Machine-learned estimates follow: all values approximate what the named method would give, and none is a calculation or measurement. Some random noise has been added.

The binding energy (positive if they attract) (between neutral defects) obtained with ML-estimated HSE06 for interstitial Ti paired with interstitial Cr in elemental silicon is 0.90 eV.
If you need the binding energy of the complex for neutral pair from neutral constituents (positive means attraction) for the Nb_Si–Niᵢ pair in diamond cubic silicon, ML-estimated HSE06 gives 0.9 eV.
Note on a single InTe2V defect in diamond-cubic Ge (Fd-3m): total binding energy (neutral cluster relative to all its separate neutral parts, positive if bound) with ML-estimated HSE06 is 5.9 eV.
The table lists the ML-estimated HSE06 E_b (neutral pair from neutral constituents, positive means attraction) for a substitutional Mn dopant adjacent to a substitutional Sc dopant in Si-I as 1.9 eV.
Checked the ML-estimated HSE06 neutral-interstitial binding energy for the complex formed when the copper interstitial joins the vacancy-centred As2V cluster in diamond cubic Si and got 3.8 eV.
